Estimates, from a fitted model

# ML-estimated phonon thermal conductivity [W/(m K)]; ML-estimated volume per atom [Å³]
Ta1.03O1.6Se0.4 | 7.0, 13.8
TaSnRh | 11.3, 19.2
SiSeS | 4.67, 26
Al0.5In0.5CuTe2 | 4.28, 28
ZnEu2As2 | 0.97, 26
Ca0.048Eu0.912Fe4Sb11.94 | 1.60, 23